These calculated values have been blurred a little, so none is exact

MgO (Fm-3m), F occupying one O site immediately neighbouring the Mg vacancy by approximate HSE06 → binding energy of the complex formed via F_O(+1) + v_Mg(0) → F_O–v_Mg(+1) 0.62 eV
4H-SiC (P63mc), nearest-neighbor pair of substitutional Si on the C sublattice and F replacing a C atom by approximate HSE06 → binding energy (positive if they attract) (between neutral defects) 1.32 eV